Estimates for ideal, clean interfaces

| crystal | functional | work of separation [J m⁻²] |
|---|---|---|
| cubic BaSnO3(100) covered by cubic CoAl2O4(100) | estimated r2SCAN+rVV10 | 2.2 |
| cubic YNiBi(110) covered by skutterudite CoSb3(110) | estimated r2SCAN+rVV10 | 1.9 |